formula	functional	remark	density [g/cm³]
amorphous Hf95Lu5 oxynitride with 10% N	ML-r2SCAN+rVV10	a learned potential made the glass	9.7
amorphous Ti69Ta31 oxide	ML-r2SCAN+rVV10	a learned potential made the glass	5.4
amorphous SnO2-HfO2-In2O3 (molar ratio 75.3:21.6:3.1)	ML-r2SCAN+rVV10	a learned potential made the glass	7.2
amorphous Nb2O5-TiO2 (molar ratio 72.4:27.6)	ML-r2SCAN+rVV10	a learned potential made the glass	4.2
amorphous MgO-Nb2O5 (molar ratio 69.3:30.7)	ML-r2SCAN+rVV10	a learned potential made the glass	4.3
amorphous Hf0.8Al0.2O0.93N0.65	ML-r2SCAN+rVV10	a learned potential made the glass	9.0
amorphous Se88Co12	ML-r2SCAN+rVV10	a learned potential made the glass	4.4
amorphous Zr56W44	ML-r²SCAN	a learned potential made the glass	11.0
amorphous SiO2-Na2O-Al2O3-ZrO2 (molar ratio 49.3:20.5:16.4:13.7)	ML-r2SCAN+rVV10	a learned potential made the glass	2.8
amorphous SiO2-P2O5-La2O3 (molar ratio 78.8:10.9:10.3)	ML-r2SCAN+rVV10	a learned potential made the glass	3.0
amorphous Sn61In33Zn6 oxide	ML-r2SCAN+rVV10	a learned potential made the glass	6.7
amorphous S49Sb38Ge13	ML-r2SCAN+rVV10	a learned potential made the glass	4.2
amorphous Co62W22Ta16	ML-r²SCAN	a learned potential made the glass	13.6
amorphous SnO2/In2O3-doped ZnO (18.3 mol% SnO2 and 1.5 mol% In2O3)	ML-r2SCAN+rVV10	a learned potential made the glass	5.9
amorphous Lu2O3-GeO2 (molar ratio 51.5:48.5)	ML-r2SCAN+rVV10	a learned potential made the glass	7.8
amorphous SnO2-Ga2O3-HfO2 (molar ratio 75.8:9.9:14.3)	ML-r2SCAN+rVV10	a learned potential made the glass	6.8
amorphous Ta49Al38Si13 oxide	ML-r2SCAN+rVV10	a learned potential made the glass	5.6
amorphous Al$_{36.7}$Zr$_7$O$_{31}$N$_{25.3}$	ML-r2SCAN+rVV10	a learned potential made the glass	3.6
amorphous Te57Sn26Ge9Se8	ML-r2SCAN+rVV10	a learned potential made the glass	5.8
amorphous Al0.49Zr0.32Hf0.15P0.04O0.78N0.66	ML-r2SCAN+rVV10	a learned potential made the glass	5.2
amorphous SiO1.74N0.17	ML-r2SCAN+rVV10	a learned potential made the glass	2.3
amorphous Al64Ni15Ba12Si9 oxynitride with 45% N	ML-r2SCAN+rVV10	a learned potential made the glass	3.8
amorphous Zr54Al32Ni14	ML-r²SCAN	a learned potential made the glass	5.8
amorphous Si0.64P0.27Zr0.05B0.04O1.56N0.37	ML-r2SCAN+rVV10	a learned potential made the glass	2.6